Eu5Ge3O12F (P-1) by ML-r²SCAN -> spin polarization P of the electric current 100 %